## orthorhombic Ti₃Ga₇Pd₁₁O₇ [Immm]
ML-r2SCAN results
absorption cross section per unit volume of a small sphere in water from 400 to 700 nm: 17 μm²/μm³

## La5Ge2SbAs [P2/c]
ML-r2SCAN+rVV10 results
DFT+SOC formation energy: -1.2 eV atom⁻¹

## tetragonal SrFe₄Ta₂O₁₂ [I4/m]
ML-r2SCAN+U shifted to the HSE06 gap results
optical birefringence (λ → ∞): 0.05

## cubic baria [Fm-3m]
ML-HSE06 results
refractive index: 1.9

## trigonal ThSc₄Al₆Ir₁₃ [P-3m1]
ML-r2SCAN results
interband ε2 at 5 eV: 12

## monoclinic Mg₂Ir₂Ge₃ [C2/m]
ML-r2SCAN results
average sound velocity: 2.8 km/s

## orthorhombic Y₃MgCu₃Zn₂ [Amm2]
ML-r2SCAN results
second-order elastic constant C11: 99 GPa

## monoclinic SrMg₃C₄O₁₂ [Pm]
ML-r2SCAN results
highest electromechanical coupling constant K² (thickness mode): 1.1 %

## orthorhombic YPdCr [Pnma]
ML-r2SCAN results
αs (opaque sample): 45 %

## orthorhombic Rb₂Te₂ [Pbam]
ML-r2SCAN+rVV10 results
vib. free energy (1000 K): -598 meV per atom

## monoclinic Ni₅Se [C2/m]
ML-r2SCAN results
longitudinal sound velocity vL: 5.2 km/s